These calculated values have been blurred a little, so none is exact

baddeleyite-type HfO$_{2}$, Sn atom occupying a Hf lattice site neighboring a Sr atom occupying a Hf lattice site by approximate DFT-HSE06 (remark: the host may rearrange around Sn_Hf–Sr_Hf(+1); a lower state of Sn_Hf–Sr_Hf(+1) may be missing; the host may rearrange around Sn_Hf–Sr_Hf(0)) → (0/+1) donor level above the valence band 0.86 eV